According to ML-DFT (r2SCAN), a crystalline Ti3WN4/a-Al2O3 stack, interfacial oxygen 4.5 nm⁻² (remark: a learned potential made the glass; this method failed a lab check) has an effective work function (EWF) of 5.17 eV. At the ML-r2SCAN+rVV10 level, the (01-14) surface plane of SnLa2Cl2 (space group P-3m1) (from the bulk band edges) shows an IP of 3.89 eV. At the ML-r2SCAN+rVV10 level, amorphous Cd49B27Zn24 oxide (remark: a learned potential made the glass) shows a gravimetric density of 5.58 g/cm3. According to ML-DFT (r2SCAN), Ag3CoTi8 (space group P4/mmm) has a shear modulus G of 57 GPa. According to ML-hybrid DFT (HSE06), Y3GaCu2Se3S (space group Imm2) has an estimated band gap of 0.33 eV. According to ML-r2SCAN+rVV10, MgMn2MoRu3Au9 (space group P23) has an estimated band gap of 0.00 eV. According to ML-r2SCAN+rVV10 with HSE06 band edges, the Pd(001)/MgF2(101) (rutile structure) interface has a Schottky barrier to the conduction band of 3.79 eV. At the ML-r2SCAN+rVV10 with HSE06 band edges level, an orthorhombic Bi2GeO5(100)/monoclinic La2Si2O7(011) junction shows a valence-band edge of Bi2GeO5 above that of La2Si2O7 of -0.22 eV. According to ML-r2SCAN+rVV10, the ZrSiS/1L-GeSe junction has a work of adhesion W_adh for rigid separation of 0.36 J m-2. At the ML-hybrid DFT (HSE06) level, CdCaB2Se3O2 (space group Cc) shows a formation energy per atom of -1.57 eV/atom. According to ML-r2SCAN+U, NiMo2PdCl12 (space group C2/c) has a me* of 10.2 m_e. At the ML-r2SCAN+rVV10 with HSE06 band edges level, the Rh(001)/YAlO3(001) (orthorhombic perovskite structure) interface shows a Schottky barrier to the conduction band of 3.89 eV. At the ML-DFT (r2SCAN) level, BiNbSc3O8 (space group P2) shows a shear modulus G of 60 GPa. According to ML-r2SCAN+rVV10 with HSE06 band edges, C2/m As2Te3(001) on P-1 Nb2Se9(010) has a valence-band edge of As2Te3 above that of Nb2Se9 of 0.54 eV. According to an ML model of a dielectric-dependent hybrid + spin-orbit coupling, the PbTiO3–Y0.5La0.5AlO3 heterointerface on BiAl0.75Sc0.25O3(001) (remark: this method failed a lab check) has a valence-band edge of PbTiO3 above that of La0.5Y0.5AlO3 of 1.41 eV. According to ML-r2SCAN with HSE06 band edges, TiS on top of Si(100) (remark: this method failed a lab check) has a Schottky barrier to the conduction band of 0.38 eV.